Predictions of a model fitted to DFT (not first-principles results).

We ran ML-r²SCAN+rVV10 on NiSi(001) (Pnma) on Fe2Si(001) (Pnma) and found that its work function of NiSi minus that of Fe2Si is 0.08 eV.